| crystal | symmetry | system | theory | remark | result |
|---|---|---|---|---|---|
| LiGaSi2O6 clinopyroxene | C2/c, No. 15 | (010) slab | ML-DFT-r2SCAN | - | IP 7.90 eV |
| Rb3OCl | Pnma, No. 62 | (012) slab | ML-DFT-r2SCAN | - | IP 2.03 eV |
| La6As3P2O | C2/m, No. 12 | - | ML-r²SCAN+rVV10 | - | ħω_p 2.50 eV |
| Ag(001)/BeAl2O4(100) interface | - | - | ML-r²SCAN+rVV10 | this method failed a lab check | interfacial cleavage energy 1.22 J m-2 |